Machine-learned estimates follow: all values approximate what the named method would give, and none is a calculation or measurement. Some random noise has been added.

Going by estimated HSE06, the pairing energy (isolated neutral defects minus neutral pair, positive if bound) for the nearest-neighbour configuration of substitutional S on the O site and the Bi-on-O substitution in β-Ga2O3 should be about -0.7 eV.
In this work, the interfacial segregation energy (energy at the preferred interface site, taking the semiconductor interior as zero) for a single B atom replacing Ge at the Ni2Ge/Ge(110) interface (remark: an idealized interface) at the estimated r2SCAN level is about -0.6 eV.
In the case of an extra Co atom between lattice sites immediately neighbouring Cu occupying one Zr site in zircon, ZrSiO4, the defect-pair binding energy (all species neutral, positive for attraction) from estimated HSE06 is about 6.30 eV.
For P occupying one Si site as a nearest neighbour of Fe substituting for Ge in SiGe, ordered as zinc blende (the real alloy is random), the estimated HSE06 neutral complex binding energy is 2.03 eV.
Result for an extra Ag atom between lattice sites at the boundary between Si(111) and a film of ScIr (remark: an idealized interface), estimated r2SCAN level, dopant segregation energy (positive if the dopant prefers the semiconductor interior to every interface site): -2.19 eV.
Question: For a substitutional As atom where NbGe2 (CrSi2 type) meets Si(110) (remark: an idealized interface), what is the dopant segregation energy (best interface site relative to the semiconductor interior, negative if the interface is preferred) in estimated r2SCAN? Answer: -0.8 eV.
This section concerns the Cd (hcp)/SiGe(110) interface with the Zn-on-Si substitution (remark: an idealized interface), whose dopant segregation energy (positive if the dopant prefers the semiconductor interior to every interface site) in estimated r2SCAN is -0.8 eV.
Q: What is the estimated r2SCAN+rVV10 relaxed separation work for a film of Ru(0001) on BaO-ended cubic perovskite-type BaZrO3(001) with O at 5.7 atoms per nm² at the interface (remark: this method failed a lab check: a work of adhesion's change between two substrates)? A: 0.8 J/m².
The entry for a vacant site bordered by one Mg and three N in substitutional positions in silicon records the estimated HSE06 total binding energy (fully separated minus clustered, neutral charge states throughout) as about 8.7 eV.
Estimated HSE06 | Ge (Fd-3m) containing the P_Ge substitutional defect and one Cr atom in place of a host Ge atom as nearest neighbours | pairing energy (isolated neutral defects minus neutral pair, positive if bound) | about 2.1 eV
Note on the nearest-neighbour configuration of an interstitial F atom and the Sn-on-Mo substitution in bulk 2H-MoS2: binding energy (separated minus paired, all defects neutral) with estimated HSE06 is 0.7 eV.
The estimated r2SCAN result for the dopant segregation energy (best interface site relative to the semiconductor interior, negative if the interface is preferred) of the W_i defect located at the Ge(110)/Zr3Si2 boundary (remark: an idealized interface) is -2.7 eV.
When the 1NN complex of the Ru interstitial with the Mn_i defect in germanium is treated with estimated HSE06, the binding energy (cost of moving the two defects far apart, all species neutral) is 1.09 eV.
Note on a single vanadium interstitial directly beside one C atom in place of a host O atom in BeO: complex binding energy (sum of the two neutral formation energies minus that of the neutral pair) with estimated HSE06 is 7.9 eV.
Method: estimated HSE06; property: pair binding energy; structure: a single Ti interstitial immediately neighbouring a single W interstitial in Ge (Fd-3m) (remark: all defects neutral); value: 1.3 eV.
Here the binding energy (cost of moving the two defects far apart, all species neutral) for an extra Cr atom between lattice sites with one Sb atom in place of a host S atom as its nearest neighbour in bulk 2H-MoS2 is given by estimated HSE06 as about 1.0 eV.
With estimated r2SCAN, the interfacial dopant segregation energy for an extra Pd atom between lattice sites at the plane of contact between IrO2 and Si(111) (remark: an idealized interface) is -0.88 eV.
